Neural-network predictions for possibly hypothetical materials (not calculations).

Crystal; Space group; Method; Interband ε2 (1.5 eV)
Mg4Cu2GaAl; P-6m2; ML-r²SCAN; 33.9
VPt₂Al₄; R-3m; ML-r²SCAN; 13.3
La2OAu3Sb4; P-4m2; ML-r²SCAN; 21.8
Y₆SbTe₂Se₃; C2/m; ML-r²SCAN+rVV10; 6.9
La2PtZn; P21/m; ML-r²SCAN; 21.4
Sc₅Sn₃I; P6₃/mcm; ML-r²SCAN; 20.3
SrGe₂Au; Cmmm; ML-r²SCAN+rVV10; 15.8
ScMnCu₆; Pmm2; ML-r²SCAN; 19.2
Ti₁₂Ga₃Sn; I-4m2; ML-r²SCAN; 27.2
CoZnAl₃; P2₁/m; ML-r²SCAN; 28.2
Mg₃Ge₁₂Sn; P2/c; ML-r²SCAN; 16.7
La₂₇Ir₁₇Ga; P1; ML-r²SCAN; 24.0